Output of a DFT surrogate for materials that may not exist

formula & symmetry & functional & electron effective mass [m_e] \\
\hline
tetragonal cesium gold chloride Cs$_3$AuCl$_2$ & I4/mmm & ML-r²SCAN+rVV10 & 0.57 \\
trigonal cadmium scandium plutonium sulfide CdScPuS$_6$ & P$\bar{3}$1c & ML-r²SCAN & 12.6 \\